Estimates from a network trained on simulations for known or invented materials (not simulated directly).

Cu2ZnSiS4 in Pc, B on Si's site, in the growth that favours it most | ML-r2SCAN with HSE06 band edges (remark: further charges may be stable) | formation energy for E_F in the middle of the band gap: 0.0 eV
ZrO2 in P42/nmc, Cl on O's site, in the growth that favours it most | ML-r2SCAN with HSE06 band edges (remark: further charges may be stable) | formation energy for E_F in the middle of the band gap: 0.9 eV
UTl3Se4 in P2/c, Mg_Tl, at the chemical potential limit most favorable to the defect | ML-r2SCAN with HSE06 band edges (remark: further charges may be stable) | formation energy for E_F in the middle of the band gap: 0.7 eV
andalusite (Al2SiO5), F_O, at the chemical potential limit most favorable to the defect | ML-r2SCAN with HSE06 band edges (remark: further charges may be stable) | formation energy for E_F in the middle of the band gap: 0.2 eV